Values estimated by a neural network for real and hypothetical materials.

glassy Si0.67Al0.17Sr0.1B0.06O1.78 was studied in ML-r2SCAN with HSE06's shift (remark: a learned potential made the glass; this method failed a lab check), where its predicted optical band gap (Tauc) equals 6.90 eV.

Within ML-r2SCAN with HSE06's shift, amorphous Si64Sb26Sn10 oxide (remark: a learned potential made the glass; this method failed a lab check) is found to have a predicted optical band gap (Tauc) of 4.30 eV.